Estimates for ideal, clean interfaces

Compound	Functional	Remark	Work of separation [J/m²]
hexagonal WN (0001)/trigonal AlPO₄ (101̄0)	surrogate r2SCAN+rVV10	this method failed a lab check: work of separation	1.2
P4/mmm CuAu(101) on R-3m Ca2AsI(10-14)	surrogate r2SCAN+rVV10	this method failed a lab check: work of separation	1.21
cubic CoSi (100)/rhombohedral Sb (0001)	surrogate r2SCAN+rVV10	-	1.19
Fm-3m Ag(110) on Pna21 LiB3O5(100)	surrogate r2SCAN+rVV10	this method failed a lab check: work of separation	0.65
cubic Ba₂MgWO₆ (111)/foordite SnNb₂O₆ (100)	surrogate r2SCAN+rVV10	-	1.18
P63/mmc GaS(0001) on R-3m KTbS2(0001)	surrogate r2SCAN+rVV10	-	0.2
C49 ZrSi₂ (021)/orthorhombic PtSi (101)	surrogate r2SCAN+rVV10	-	2.8
hexagonal TaB₂ (101̄1)/tetragonal TaP (101)	surrogate r2SCAN+rVV10	-	2.87
P-3m1 Tm2O2S(0001) on F-43m ZnS(111)B	surrogate r2SCAN+rVV10	-	0.61
hexagonal Sr (0001)/hexagonal TaB₂ (101̄1)	surrogate r2SCAN+rVV10	-	1.85
hexagonal YB₂ (112̄0)/rhombohedral CuAlO₂ (011̄2)	surrogate r2SCAN+rVV10	this method failed a lab check: work of separation	1.34
orthorhombic SrN₆ (011)/cubic CsPbBr₃ (110)	surrogate r2SCAN+rVV10	-	0.34
cubic TmAu (100)/cubic KBr (100)	surrogate r2SCAN+rVV10	this method failed a lab check: work of separation	0.49
orthorhombic Ru₄Si₃ (001)/cubic ZrN (100)	surrogate r2SCAN+rVV10	-	2.93
CrB-type NiB (110)/cubic BaMoO₃ (100)	surrogate r2SCAN+rVV10	-	2.43
orthorhombic Ni₂Ge (001)/rhombohedral Sb₂Te₂Se (0001)	surrogate r2SCAN+rVV10	this method failed a lab check: work of separation	1.33